Estimates only: a machine-learned model predicted what each named method would give, and no value below is a calculation or measurement. Some random noise has been added.

Method: surrogate HSE06; property: pair binding energy (energy of the isolated neutral defects minus that of the neutral pair); structure: orthorhombic Si2N2O containing an extra Au atom between lattice sites and one Mo atom in an interstitial position as nearest neighbours; value: 3.3 eV.
Q: What is the surrogate r2SCAN+rVV10 separation energy per unit area (after relaxation, impurity kept on the side that minimizes the energy) for Fe(110) on O-ended delafossite-type PdCoO2(0001) with H at a coverage of 0.17 ML between them (remark: this method has passed no lab check, and failed one on pairs that react)? A: 3.5 J/m2.
With surrogate r2SCAN, the interfacial work of separation for the Sb(0001)/Hf-ended aluminium diboride-type HfB2(0001) boundary decorated with B at 0.43 monolayer coverage (remark: not checked against measurements) is 2.3 J/m².
Result for S substituting for Ge paired with Cr occupying one Ge site at nearest-neighbour distance in SiGe, ordered as zinc blende (the real alloy is random), surrogate HSE06 level, pair binding energy (energy of the isolated neutral defects minus that of the neutral pair): 1.97 eV.
Evaluating the relaxed work of separation (impurity left on the energetically preferred surface) for Au(111) on Ti-ended 211 MAX-type Ti2SC(0001) with S at 6.5 atoms per nm² between them (remark: not checked against measurements) with surrogate r2SCAN gives about 0.39 J/m².
Estimated interfacial work of separation (both surfaces relaxed, impurity retained by the one that binds it more strongly) for a film of Ni(001) on Mg-ended cubic perovskite-type KMgF3(001) with Si at an areal density of 3.8 nm^-2 at the interface (remark: this method failed a lab check: a work of adhesion's change between two substrates) (surrogate r2SCAN+rVV10): about 0.64 J/m².
System: an interstitial Al atom sitting between the Mo film and the Si(110) surface (remark: an idealized interface); functional: surrogate r2SCAN; segregation energy (dopant energy at the best interface site minus that inside the semiconductor): -2.8 eV.
The surrogate HSE06 data give the pair stabilization energy (energy saved by combining two neutral defects into a neutral complex) for the 1NN complex of Ta on the Si sublattice with the Ta_i defect in silicon as 1.85 eV.
Going by surrogate HSE06, the pair binding strength (energy by which the neutral pair lies below its separate neutral constituents) for the 1NN complex of a single Li interstitial with one Na atom in an interstitial position in Si should be 0.3 eV.
We consider the TiN(001)/WB(112) (α-MoB structure) stack with a sheet density of 5.2e14 Si atoms per cm² between the layers (remark: this method has passed no lab check, and failed one on pairs that react), for which the surrogate r2SCAN+rVV10 relaxed adhesion energy (work per area to split the interface, minimized over which surface keeps the impurity) is 0.9 J/m2.
In surrogate r2SCAN, the segregation energy (energy change on moving the dopant from inside the semiconductor to its most stable interface site) associated with the Al interstitial at the Si(001) face beneath a layer of Ti2In5 (remark: an idealized interface) is -2.8 eV.
Method: surrogate r2SCAN+rVV10; property: interfacial work of separation (both surfaces relaxed, impurity retained by the one that binds it more strongly); structure: the Pd(001)/W2C(111) (ζ-Fe2N structure) boundary decorated with H at a dose of 5.1e14 cm^-2 (remark: this method has passed no lab check, and failed one on pairs that react); value: 3.5 J/m².
At the surrogate r2SCAN level, the dopant segregation energy (positive if the dopant prefers the semiconductor interior to every interface site) for the P-on-Ge substitution at the interface between CaSi and Ge(001) (remark: an idealized interface) is -1.3 eV.
